Estimated by a model fitted to DFT

At the ML-predicted r2SCAN+rVV10 level, the NiAl(110) [Pm-3m]/Ni3Sn4(100) [C2/m] interface shows a work of separation W_sep of 2.7 J/m2.

At the ML-predicted r2SCAN+rVV10 level, the HfS2(0001) [P-3m1]/ZnS(0001)A [P63mc] [4H polytype] interface shows a work of separation W_sep of 0.35 J/m2.

At the ML-predicted r2SCAN+rVV10 level, Pna21 MgSiN2(010) on P3121 AlPO4(10-10) shows a work of separation W_sep of 1.37 J/m2.

According to ML-predicted r2SCAN+rVV10, Pm-3m LuMg(100) on P4/nmm WO3(001) (remark: this method failed a lab check: work of separation) has a work of separation W_sep of 4.5 J/m2.

At the ML-predicted r2SCAN+rVV10 level, the AgAlSe2(110) [I-42d]/MgAl2C2(10-11) [P-3m1] interface shows a work of separation W_sep of 0.67 J/m2.

According to ML-predicted r2SCAN+rVV10, the LiZn(111) [Fd-3m]/Ga(111) [Cmce] interface has a work of separation W_sep of 1.7 J/m2.

According to ML-predicted r2SCAN+rVV10, R-3m NaInSe2(10-14) on I-42d CuGaTe2(110) has a work of separation W_sep of 0.43 J/m2.

At the ML-predicted r2SCAN+rVV10 level, the Cu3Au(111)/OsO2(110) interface (remark: this method has passed no lab check, and failed one on pairs that react) shows a work of separation W_sep of 1.71 J/m2.

At the ML-predicted r2SCAN+rVV10 level, the Pt2Si(100) [I4/mmm]/Ti3AlN(110) [Pm-3m] interface shows a work of separation W_sep of 4.71 J/m2.

At the ML-predicted r2SCAN+rVV10 level, the Ti2InN(10-10) [P63/mmc]/ZrSi2(001) [Cmcm] interface shows a work of separation W_sep of 1.71 J/m2.

According to ML-predicted r2SCAN+rVV10, Fm-3m Cu(110) on P-3m1 Ac2O3(01-11) (remark: this method failed a lab check: work of separation) has a work of separation W_sep of 1.25 J/m2.

According to ML-predicted r2SCAN+rVV10, R-3m HgIn(11-20) on Fm-3m Cu(110) has a work of separation W_sep of 2.11 J/m2.

According to ML-predicted r2SCAN+rVV10, R-3m HgIn(01-12) on Pnnm PtO2(110) (remark: this method failed a lab check: work of separation) has a work of separation W_sep of 2.48 J/m2.

At the ML-predicted r2SCAN+rVV10 level, the Pr2O2Se(01-11) [P-3m1]/SrTiN2(001) [P4/nmm] interface shows a work of separation W_sep of 0.87 J/m2.

At the ML-predicted r2SCAN+rVV10 level, Pm-3m RuAl(110) on Pm-3m ScF3(110) (remark: this method failed a lab check: work of separation) shows a work of separation W_sep of 0.57 J/m2.

At the ML-predicted r2SCAN+rVV10 level, Fm-3m HfN(100) on Fm-3m Li3Sb(100) (remark: this method failed a lab check: work of separation) shows a work of separation W_sep of 1.48 J/m2.

At the ML-predicted r2SCAN+rVV10 level, the Nb3Sn(100) [Pm-3n]/K2Se(110) [Fm-3m] interface (remark: this method failed a lab check: work of separation) shows a work of separation W_sep of 1.2 J/m2.

According to ML-predicted r2SCAN+rVV10, I4/mmm NbGa3(112) on Fm-3m CaF2(110) (remark: this method failed a lab check: work of separation) has a work of separation W_sep of 0.66 J/m2.

According to ML-predicted r2SCAN+rVV10, the LaRu2(100) [Fd-3m]/SrPd2(110) [Fd-3m] interface has a work of separation W_sep of 2.68 J/m2.

At the ML-predicted r2SCAN+rVV10 level, the YGe(010) [Cmcm]/CuInSe2(110) [I-42d] interface (remark: this method failed a lab check: work of separation) shows a work of separation W_sep of 1.57 J/m2.

According to ML-predicted r2SCAN+rVV10, the V3Si(111) [Pm-3n]/RuSi(100) [P213] interface (remark: this method failed a lab check: work of separation) has a work of separation W_sep of 4.32 J/m2.

According to ML-predicted r2SCAN+rVV10, Im-3m Na(111) on Pnnm NiSb2(010) has a work of separation W_sep of 1.46 J/m2.

At the ML-predicted r2SCAN+rVV10 level, the Ti4O5(100) [I4/m]/Nb5B6(010) [Cmmm] interface shows a work of separation W_sep of 3.18 J/m2.

According to ML-predicted r2SCAN+rVV10, the TiIr3(110) [Pm-3m]/Sc3InN(110) [Pm-3m] interface has a work of separation W_sep of 4.07 J/m2.